A fitted model's guesses for possibly hypothetical materials (not calculations):

tetragonal intermetallic Mn5Rh4In (P4/mmm, no. 123)
functional: ML-r²SCAN
plasma frequency: 3.5 eV

orthorhombic Nb4Sb3Ru (Pmmm, no. 47)
functional: ML-r²SCAN
plasma frequency: 3.6 eV

orthorhombic intermetallic Y2ScAl10Fe5 (Cmmm, no. 65)
functional: ML-r²SCAN
plasma frequency: 2.7 eV

YScSi2Rh3 (Cmmm)
functional: ML-r²SCAN
plasma frequency: 3.8 eV

monoclinic Mg24Cu16Mo2Pd3Pt10 (C2/m, no. 12)
functional: ML-r²SCAN
plasma frequency: 3.5 eV

orthorhombic intermetallic Sr2CaPd (Cmcm, no. 63)
functional: ML-r²SCAN
plasma frequency: 2.4 eV

monoclinic Gd6GeSi2S3 (C2/m, no. 12)
functional: ML-r²SCAN
plasma frequency: 2.1 eV

trigonal intermetallic Ca6La4Mg15Ni10 (P3, no. 143)
functional: ML-r²SCAN
plasma frequency: 2.3 eV

Mg2Pt4GaGe3 (P-4m2)
functional: ML-r²SCAN
plasma frequency: 4.8 eV

orthorhombic Bi16Mg7ScO48 (bismuth magnesium scandium oxide) (Fmmm, no. 69)
functional: ML-r²SCAN
plasma frequency: 1.6 eV

tetragonal Ba7Sr4Ca4Mg3Si6 (I-4m2, no. 119)
functional: ML-r²SCAN
plasma frequency: 1.0 eV

monoclinic Ca2Mn2Ge5Pd7 (C2/c, no. 15)
functional: ML-r²SCAN
plasma frequency: 2.7 eV

monoclinic intermetallic Sn3Ag4Zn2 (C2/m, no. 12)
functional: ML-r²SCAN
plasma frequency: 6.3 eV

tetragonal ordered CuSn0.5Si0.5As2 (I-4, no. 82)
functional: ML-r²SCAN
plasma frequency: 3.8 eV

tetragonal platinum diantimonide (PtSb2) (I4/mcm, no. 140)
functional: ML-r²SCAN
plasma frequency: 4.1 eV

CsPb3Bi (I4mm)
functional: ML-r²SCAN
plasma frequency: 3.6 eV

tetragonal KPtSi (potassium platinum silicide) (P4/nmm, no. 129)
functional: ML-r²SCAN
plasma energy in r2SCAN: 4.3 eV

monoclinic Ba10SiAgGe6Te10 (P2/m, no. 10)
functional: ML-r²SCAN
plasma frequency: 1.3 eV

tetragonal LaNiRuSi2 (lanthanum nickel ruthenium silicide) (I-4m2, no. 119)
functional: ML-r²SCAN
plasma frequency: 3.9 eV

tetragonal intermetallic MoNi4Pt3 (I4/mmm, no. 139)
functional: ML-r²SCAN
plasma frequency: 3.7 eV

orthorhombic DyNi4Si (dysprosium nickel silicide) (Cmmm, no. 65)
functional: ML-r²SCAN
plasma frequency: 4.5 eV

orthorhombic intermetallic Sr9Y3Cu10Ir2 (Cmmm, no. 65)
functional: ML-r²SCAN
plasma frequency: 2.6 eV

tetragonal SeLa2Ga2 (P4/mbm, no. 127)
functional: ML-r²SCAN
plasma frequency: 2.5 eV

Ti8Ir15Pt4Rh5 (Pbam)
functional: ML-r²SCAN
plasma frequency: 3.7 eV